Estimates for ideal, clean interfaces

{"compound": "Cu2SnTe3(010) [Imm2] on top of RbTmO2(10-14) [R-3m]", "method": "estimated r2SCAN+rVV10", "remark": "this method failed a lab check: work of separation", "separation work [J/m2]": 0.47}